Q: What does ML-r²SCAN with HSE06 band edges give for Zr on Sc's site in Sc2SeS2 (Immm) (in the growth that favours it most) (remark: further charges may be stable)?
A: The midgap formation energy is -0.34 eV.

Q: What does ML-r²SCAN with HSE06 band edges give for a substitutional Sb impurity at the Si site (SbSi) in ZnSrSi2O6 (C2/c, No. 15) (growth conditions most conducive to defect formation) (remark: further charges may be stable)?
A: The midgap formation energy is 1.73 eV.

Task: estimate the ML model of the study of a defect (r²SCAN, against HSE06's band edges, with one trapped carrier's self-interaction removed) result for the Co interstitial (Co(i)) in Al2SiO5 (P-1, No. 2) (remark: further charges may be stable).
Answer: defect formation energy at mid-gap under the most favorable growth conditions 4.16 eV

Task: estimate the ML-r²SCAN with HSE06 band edges result for a substitutional N impurity at the O site (NO) in GaInO3 (R-3, No. 148) (growth conditions most conducive to defect formation) (remark: further charges may be stable).
Answer: midgap formation energy 2.82 eV

Task: estimate the ML model of the study of a defect (r²SCAN+rVV10, against HSE06's band edges) result for interstitial H in GeAsSe (Pnna) (remark: further charges may be stable).
Answer: defect formation energy at mid-gap under the most favorable growth conditions 1.41 eV

Task: estimate the ML-r²SCAN+rVV10 with HSE06 band edges result for a substitutional vanadium impurity at the Ti site in SnTiO3 (P21/m, No. 11) (growth conditions most conducive to defect formation) (remark: further charges may be stable).
Answer: midgap formation energy 0.20 eV

Task: estimate the ML-r²SCAN+rVV10 with HSE06 band edges result for a substitutional N impurity at the Se site (NSe) in Al6Se7 (P21/m, No. 11) (growth conditions most conducive to defect formation) (remark: further charges may be stable).
Answer: midgap formation energy 1.42 eV

Task: estimate the ML-r²SCAN with HSE06 band edges result for a substitutional F impurity at the O site (FO) in ZnCa5O6 (C2/m, No. 12) (growth conditions most conducive to defect formation) (remark: further charges may be stable).
Answer: midgap formation energy 0.01 eV

Q: What does ML-r²SCAN+rVV10 with HSE06 band edges give for a substitutional P impurity at the S site (PS) in SnS (Pnma, No. 62) (growth conditions most conducive to defect formation) (remark: further charges may be stable)?
A: The midgap formation energy is 0.43 eV.

Q: What does ML-r²SCAN with HSE06 band edges give for a substitutional Sb impurity at the O site (SbO) in Y2O3 (Ia-3, No. 206) (growth conditions most conducive to defect formation) (remark: further charges may be stable)?
A: The midgap formation energy is 3.72 eV.

Q: What does an ML model of the study of a defect (r²SCAN, against HSE06's band edges) give for interstitial Ga in In4GeSe4 (Pa-3) (remark: further charges may be stable)?
A: The defect formation energy at mid-gap under the most favorable growth conditions is 0.72 eV.

Q: What does ML-r²SCAN with HSE06 band edges give for a Mg-on-Ge antisite (MgGe) in MgFe2GeS4 (I-4, No. 82) (growth conditions most conducive to defect formation) (remark: further charges may be stable)?
A: The midgap formation energy is 0.32 eV.

Q: What does ML-r²SCAN with HSE06 band edges give for Sc on Ti's site in Na9Ti2Al10Ni2Sb13 (I-42d) (in the growth that favours it most) (remark: further charges may be stable)?
A: The midgap formation energy is 0.64 eV.

Q: What does ML-r²SCAN with HSE06 band edges give for a substitutional Tm impurity at the Ba site (TmBa) in Al4BaO7 (Pmn21, No. 31) (growth conditions most conducive to defect formation) (remark: further charges may be stable)?
A: The midgap formation energy is 0.85 eV.

Task: estimate the ML-r²SCAN with HSE06 band edges result for a Sn interstitial (Sn(i)) in SnSrO3 (Pnma, No. 62) (growth conditions most conducive to defect formation) (remark: further charges may be stable).
Answer: midgap formation energy 3.53 eV

Task: estimate the ML model of the study of a defect (r²SCAN, against HSE06's band edges, with one trapped carrier's self-interaction removed) result for a substitutional Cd impurity at the Ga site (CdGa) in Ga2SrO4 (P21/c, No. 14) (remark: further charges may be stable).
Answer: defect formation energy at mid-gap under the most favorable growth conditions 1.70 eV

Task: estimate the ML model of the study of a defect (r²SCAN+rVV10, against HSE06's band edges) result for a substitutional Li impurity at the Mg site (LiMg) in MgAg2SiTe4 (I-42m, No. 121) (remark: further charges may be stable).
Answer: defect formation energy at mid-gap under the most favorable growth conditions -0.14 eV

Q: What does an ML model of the study of a defect (r²SCAN+rVV10, against HSE06's band edges) give for a substitutional vanadium impurity at the In site in InSb (P63mc, No. 186) (remark: further charges may be stable)?
A: The defect formation energy at mid-gap under the most favorable growth conditions is 1.27 eV.

Q: What does ML-r²SCAN with HSE06 band edges give for a substitutional Li impurity at the Sr site (LiSr) in Nb3Ta2Sr10N15 (Cmcm, No. 63) (growth conditions most conducive to defect formation) (remark: further charges may be stable)?
A: The midgap formation energy is 1.42 eV.

Q: What does ML-r²SCAN with HSE06 band edges give for Zn on S's site in Zn4OS3 (Pmn21) (in the growth that favours it most) (remark: further charges may be stable)?
A: The midgap formation energy is 2.00 eV.

Q: What does ML-r²SCAN with HSE06 band edges give for a substitutional Tm impurity at the Y site (TmY) in CdYAsO (P4/nmm, No. 129) (growth conditions most conducive to defect formation) (remark: further charges may be stable)?
A: The midgap formation energy is 0.24 eV.

Task: estimate the ML-r²SCAN with HSE06 band edges result for a substitutional N impurity at the O site (NO) in Al2SrSb2O7 (R32, No. 155) (growth conditions most conducive to defect formation) (remark: further charges may be stable).
Answer: midgap formation energy 3.42 eV

Q: What does ML-r²SCAN with HSE06 band edges give for a Te-on-S antisite (TeS) in ordered ZnTe0.2S0.8 (I-4m2, No. 119) (growth conditions most conducive to defect formation) (remark: further charges may be stable)?
A: The midgap formation energy is 0.10 eV.

Q: What does ML-r²SCAN with HSE06 band edges give for Mg on Al's site in Al2Ge2O7 (C2/c) (in the growth that favours it most) (remark: further charges may be stable)?
A: The midgap formation energy is 0.81 eV.

Q: What does ML-r²SCAN with HSE06 band edges give for a substitutional Pd impurity at the In site (PdIn) in In2BaO4 (P21/m, No. 11) (growth conditions most conducive to defect formation) (remark: further charges may be stable)?
A: The midgap formation energy is 0.80 eV.

Q: What does ML-r²SCAN with HSE06 band edges give for a substitutional Si impurity at the Al site (SiAl) in AlCuCl4 (P-42c, No. 112) (growth conditions most conducive to defect formation) (remark: further charges may be stable)?
A: The midgap formation energy is 1.91 eV.

Q: What does ML-r²SCAN+rVV10 with HSE06 band edges give for Zn on Al's site in Ga3AlSb4 (P-43m) (in the growth that favours it most) (remark: further charges may be stable)?
A: The midgap formation energy is -0.12 eV.

Q: What does an ML model of the study of a defect (r²SCAN, against HSE06's band edges) give for a substitutional Ru impurity at the Cu site (RuCu) in AlBe2CuS4 (Pc, No. 7) (remark: further charges may be stable)?
A: The defect formation energy at mid-gap under the most favorable growth conditions is 2.93 eV.

Task: estimate the ML-r²SCAN with HSE06 band edges result for a substitutional N impurity at the S site (NS) in MgS (Fm-3m, No. 225) (growth conditions most conducive to defect formation) (remark: further charges may be stable).
Answer: midgap formation energy 1.18 eV

Q: What does ML-r²SCAN with HSE06 band edges give for Sr on Rb's site in Rb2TeO3 (P-3) (in the growth that favours it most) (remark: further charges may be stable)?
A: The midgap formation energy is 0.19 eV.

Q: What does ML-r²SCAN+rVV10 with HSE06 band edges give for Al on Zr's site in ZrSnF6 (P2/c) (in the growth that favours it most) (remark: further charges may be stable)?
A: The midgap formation energy is 1.29 eV.

Q: What does an ML model of the study of a defect (r²SCAN, against HSE06's band edges, with one trapped carrier's self-interaction removed) give for the F interstitial (F(i)) in InLa3O6 (Cmc21, No. 36) (remark: further charges may be stable)?
A: The defect formation energy at mid-gap under the most favorable growth conditions is 0.85 eV.